## MoIr2Pt in Ama2, (010) surface
ML-DFT (r2SCAN) results
electron work function: 5.18 eV

## (212)-oriented triclinic Li₆Sb₂O₇ surface in P1̄, from the bulk band edges
ML-hybrid DFT (HSE06) results
ionisation energy: 5.82 eV

## As(0001) on top of CaMg₂Sb₂(0001)
ML-r2SCAN+rVV10 results
remark: this method failed a lab check
work of separation: 0.47 J m-2

## Ge(100) contacted by GdSi
ML-r2SCAN with HSE06 band edges results
remark: this method failed a lab check; 4f levels left out
barrier height ΦBn: 0.34 eV